Approximate values from a learned model for real and hypothetical materials:

## GaInAg2S4 [No. 82]
ML-r²SCAN results
size of hydrostatic d: 0.00 pC/N

## Cd2Si2AsP3 [No. 5]
ML-r²SCAN results
size of hydrostatic d: 0.14 pC/N